Surrogate-model predictions

Calculations on oP10-CrB4(001) on cubic DyH2(111) with ML-estimated r²SCAN+rVV10 yield a W_sep of 2.72 J/m^2. Calculations on WC-type MoP(10-10) on chalcopyrite MgGeP2(110) with ML-estimated r²SCAN+rVV10 (remark: this method failed a lab check: work of separation) yield a W_sep of 1.34 J/m^2. With ML-estimated r²SCAN+rVV10, we obtain for Pm-3m ErMg(111) on Cmcm ScGe2(010) a W_sep of 2.78 J/m^2. With ML-estimated r²SCAN+rVV10, we obtain for tetragonal ZrSiS(001) on cubic ZrRu(110) a W_sep of 2.04 J/m^2. Calculations on cubic Laves phase PrPt2(111) on tetragonal Hf2Ge(112) with ML-estimated r²SCAN+rVV10 yield a W_sep of 3.94 J/m^2. With ML-estimated r²SCAN+rVV10, we obtain for Fd-3m NdMg2(111) on Pmc21 AlGaN2(110) [wurtzite (10-10)] (remark: this method failed a lab check: work of separation) a W_sep of 2.62 J/m^2. With ML-estimated r²SCAN+rVV10, we obtain for tetragonal Cu2ZnSnSe4(100) on hexagonal CuScO2(11-22) a W_sep of 1.35 J/m^2. Calculations on P63/mmc Os(10-11) on P63/mmc ZrNi3(10-10) with ML-estimated r²SCAN+rVV10 yield a W_sep of 5.43 J/m^2. Calculations on hexagonal Dy(0001) on rutile RuO2(101) with ML-estimated r²SCAN+rVV10 yield a W_sep of 5.99 J/m^2. With ML-estimated r²SCAN+rVV10, we obtain for fcc Rh(100) on orthorhombic Ba2PdF6(100) (remark: this method failed a lab check: work of separation) a W_sep of 0.95 J/m^2. Calculations on tetragonal Sn(100) on MAX-phase Ti2AlN(0001) with ML-estimated r²SCAN+rVV10 yield a W_sep of 3.39 J/m^2. With ML-estimated r²SCAN+rVV10, we obtain for Pm-3m TmIn3(100) on P63/mmc Re(0001) a W_sep of 3.27 J/m^2.